Approximate values: calculated results with some random noise added.

For N in place of Ge or Si at the interface of Ge on Si(001) (1.69×10¹⁴ per cm²) (remark: another sort of site lies lower), we find the approximate r2SCAN total energy with the impurity replacing Si in the interior of Si minus that with it at the main interface site to be about 0.07 eV.
For reference, the approximate r2SCAN (+/0) donor level above the valence band for N on O's site next to Sn on Ga's site in InGaZnO4 (P2/m, an ordered alloy) is about 0.09 eV.
For the Ga_Mg–Hᵢ center in MgO (Fm3̄m, #225), the (2+/0) transition level below the conduction band at the approximate HSE06 level of theory is about 2.1 eV.
Q: What is the approximate r2SCAN upper-bound migration barrier for 3D percolation for Inᵢ migration in AlN (P6₃mc, #186, wurtzite, charge state +3) (remark: r2SCAN's barrier changed by +0.38 eV from the smaller supercell to the larger, so it may not be converged in the cell's size; In r2SCAN a form with the displaced host atom further from the guest, or the host further rearranged, lies up to 0.3 eV below the lowest compact form)? A: about 2.44 eV.
Approximate r²SCAN+rVV10 with HSE06 band edges puts the valence band offset Ev(In₂Se₃-oct) − Ev(ZrNCl) for the ZrNCl/In2Se3-oct vdW heterojunction (remark: this method failed a lab check: barrier for holes) at about 0.95 eV.
Within the approximate dielectric-dependent hybrid+SOC approximation, the valence band offset Ev(β-Al₀.₂₅Ga₁.₇₅O₃) − Ev(β-Ga₂O₃) for the β-(AlₓGa₁₋ₓ)₂O₃ (x = 0.125)/β-Ga₂O₃ interface on β-Al₀.₂₅In₀.₂₅Ga₁.₅O₃(001) (remark: this method failed a lab check: barrier for holes) takes the value 0.1 eV.
This section concerns the B_Be–Li_Be center in bromellite (BeO) (remark: B_Be–Li_Be(-6) can rearrange into a lower defect; some electrons of B_Be–Li_Be(-6) may be the host's own; B_Be–Li_Be(-6) may not be converged; B_Be(-4) can rearrange into a lower defect; B_Be(-4) may not be converged), whose pairing energy for (B_Be-Li_Be)′′′′′′ from B_Be′′′′ + Li_Be′ + e⁻ (positive = bound) in approximate HSE06 is about -1.83 eV.
Within approximate r2SCAN, the partitioning energy (bulk Si minus bulk Si₀.₇₅Ge₀.₂₅) for the Si/Si₀.₇₅Ge₀.₂₅(001) heterostructure with As replacing an interfacial Ge or Si atom (1.66×10¹⁴ cm⁻²) (remark: the alloy is an ordered stand-in) comes to -0.04 eV.
The approximate r²SCAN (Ansatz, on a learned potential's structure, mesh ang: 32) result for the segregation energy per defect of a Σ5(210) grain boundary in Cu with C in hole 2 and its roomy atom taken out, in a 2-fold cell is -0.41 eV.
